Estimates for ideal, clean interfaces

hexagonal La(0001) on top of columbite MgNb₂O₆(100) / ML-predicted r2SCAN+rVV10 (remark: this method failed a lab check: work of separation) / W_sep: 1.6 J m-2